Estimated by a model fitted to DFT

Task: estimate the surrogate HSE06 result for the Cu_i defect and one P atom in place of a host Hf atom side by side in monoclinic HfO2 (remark: shallow levels aren't counted).
Answer: +2/0 thermodynamic level (from VBM) 3.59 eV